ML-r2SCAN+rVV10 predicts that Fr2BeS2 [Ibam] has a hole mass of 1.80 m_e.

ML-DFT-r2SCAN predicts that the interface between Ta5Si3 and CdSe(10-10) has an interface energy of 1.21 J/m².

ML-r2SCAN with HSE06's shift predicts that amorphous Te74B21N5 oxide (remark: a learned potential made the glass; this method failed a lab check) has a predicted Tauc gap of 3.62 eV.

ML-r2SCAN+rVV10 predicts that amorphous Zr61Ni17Si14Ta8 oxide (remark: a learned potential made the glass) has a density of 5.35 g/cm³.